Approximate values from a learned model for real and hypothetical materials (not calculations):

With ML-r²SCAN+rVV10, we obtain for amorphous Si73B27 oxynitride with 76% N (remark: a learned potential made the glass) an E-modulus of 196 GPa.
With an ML model of the study of adsorption in HSE06 (starting from r²SCAN's structures), we obtain for the Mg2Co3P(01-12) surface in R-3m an adsorption energy E_ads of Cl at the HSE06 level of -2.02 eV.
Calculations on a-Ge55In14Se31 with ML-r²SCAN with HSE06's shift (remark: a learned potential made the glass; this method failed a lab check) yield an estimated optical gap E_opt from Tauc extrapolation of 0.43 eV.
Calculations on amorphous 73.9La2O3-26.1SiO2 (mol%) with ML-r2SCAN (remark: a learned potential made the glass) yield a ΔE_form of -3.46 eV/atom.
With ML-GW (G0W0 from r²SCAN), we obtain for CuInAs2Se6 in P31c an estimated bandgap energy of 1.03 eV.
With ML-r²SCAN+rVV10 with HSE06 band edges, we obtain for Im-3m V(110) on P-3m1 Ho2O2Se(0001) (remark: this method failed a lab check; 4f levels left out) an electron barrier height of 0.70 eV.
With ML-HSE06 + SOC, we obtain for the interface of InAlP (In content 50%) with Ge, coherently strained to (001)-oriented GaAs (remark: this method failed a lab check) a CBO (Ge relative to In0.5Al0.5P) of -0.10 eV.
Calculations on Co6Si6B12Mo3W2 in Pm-3 with ML-r2SCAN yield a shear modulus of 156 GPa.
With ML-r²SCAN+rVV10 with HSE06 band edges, we obtain for MgWO4(010) with a Tl(0001) overlayer an electron barrier height of 0.62 eV.
Calculations on YMg2ZrSi2Po3 in Imma with ML-r2SCAN yield a plasma energy of 2.97 eV.
With ML-HSE06 + SOC, we obtain for the interface of InAlAs (In content 93.75%) with Hg0.375Mg0.625S0.625Se0.375, coherently strained to (001)-oriented ZnTe (remark: this method failed a lab check) a VBO (In0.9375Al0.0625As relative to Hg0.375Mg0.625S0.625Se0.375) of 1.05 eV.
Calculations on Si0.90625Ge0.09375/Si0.625Ge0.375 on Si0.25Ge0.75(001) with ML-HSE06 + SOC (remark: this method failed a lab check) yield a CBO (Si0.625Ge0.375 relative to Si0.90625Ge0.09375) of 0.25 eV.
With ML-r²SCAN+rVV10, we obtain for F-43m CdS(110) on R-3m CaCN2(11-20) (remark: this method failed a lab check) a work of separation per unit area of 0.79 J/m².
With ML-r2SCAN, we obtain for amorphous 46.2Al2O3-21.8Ga2O3-31.9ZrO2 (mol%) (remark: a learned potential made the glass) a low-frequency dielectric constant of 11.9.
Calculations on Na4Ni(P2O7)I2 in P-1 with ML-r²SCAN+U yield a shear modulus of 17.0 GPa.
With ML-HSE06, we obtain for a neutral Se vacancy in Cs2Se in Fdd2 (Se-rich) an energy of formation of 4.11 eV.